These calculated values have been blurred a little, so none is exact.

The approximate r²SCAN with HSE06 band edges functional places the electron barrier for the Cu3Se2/Ge(111) contact (remark: this method failed its lab check) at 0.18 eV.
Method: approximate r²SCAN+rVV10 with HSE06 band edges; property: electron barrier; structure: a fcc Pt(111)/hexagonal BN(0001) stack (remark: this method failed a lab check: a barrier's change between two metals on one substrate); value: 4.0 eV.
At the approximate r²SCAN+rVV10 with HSE06 band edges level, the electron barrier for a cubic TiC(100)/tetragonal BaZrN2(001) stack (remark: this method failed a lab check: a barrier's change between two metals on one substrate) is 0.45 eV.
When NbNi3 on SiGe(110) (remark: this method failed its lab check) is treated with approximate r²SCAN with HSE06 band edges, the electron barrier is about 0.6 eV.
For the V2AlC/GaP(110) contact (remark: this method failed its lab check), we find the approximate r²SCAN with HSE06 band edges electron barrier to be 0.88 eV.
The electron barrier that approximate r²SCAN with HSE06 band edges assigns to ScIn3 on ZnO(10-10) (remark: this method failed its lab check) is -0.15 eV.
Note on Pmmn Cu3Al(100) on R-3m CuAlO2(01-12) (remark: this method failed a lab check: a barrier's change between two metals on one substrate): electron barrier with approximate r²SCAN+rVV10 with HSE06 band edges is 1.8 eV.
Here the electron barrier for a cubic CoSi(110)/cubic CsAu(110) stack (remark: this method failed a lab check: a barrier's change between two metals on one substrate) is given by approximate r²SCAN+rVV10 with HSE06 band edges as about 0.2 eV.
Result for a tetragonal Zr5Te4(100)/cubic PbSe(110) stack (remark: this method failed a lab check: a barrier's change between two metals on one substrate), approximate r²SCAN+rVV10 with HSE06 band edges level, electron barrier: -0.22 eV.
Going by approximate r²SCAN with HSE06 band edges, the electron barrier for the Na/3C-SiC(110) contact (remark: this method failed its lab check) should be about 0.54 eV.
For a system consisting of Li2O(111) covered by Al(111), the approximate r²SCAN+rVV10 with HSE06 band edges electron barrier is 4.57 eV.
Approximate r²SCAN with HSE06 band edges | the VP/CdS(0001) contact (remark: this method failed its lab check) | electron barrier | about 0.3 eV
Method: approximate r²SCAN with HSE06 band edges; property: electron barrier; structure: Ni2In3 on GaN(0001) (remark: this method failed its lab check); value: about 0.7 eV.
The predicted electron barrier for HfNi2Si2 on GaAs(001) (remark: this method failed its lab check), using approximate r²SCAN with HSE06 band edges, is 1.11 eV.
Applied to the Ta5Si3/Si(001) contact, with interfacial Cl (remark: this method failed its lab check), approximate r²SCAN with HSE06 band edges gives the electron barrier as 0.75 eV.
We consider Zr3Si2 on Si(001), with segregated Sr (remark: this method failed its lab check), for which the approximate r²SCAN with HSE06 band edges electron barrier is about 0.45 eV.
